A fitted model's guesses (not calculations).

formula  symmetry  case  method  remark  result
GdMg2MnH8  P-3m1  neutral Gd vacancy (V(Gd)), Gd-rich growth conditions  ML-DFT (r2SCAN)  -  defect formation enthalpy ΔH_f 4.17 eV
Cu5Mn6O12  P-1  -  ML-DFT (r2SCAN)  -  B_0 132 GPa
Pd(111)/orthorhombic perovskite-structured LaInO3(100) interface  -  -  ML-r2SCAN+rVV10 with HSE06 band edges  -  electron Schottky barrier 2.06 eV
WB(001) on top of CaZnF4(001)  -  -  ML-r2SCAN+rVV10 with HSE06 band edges  this method failed a lab check  electron Schottky barrier 2.02 eV